crystal	space group	theory	electron-phonon resistivity at 300 K [micro-ohm cm]
monoclinic MnCr2N3	No. 12	ML-r²SCAN	69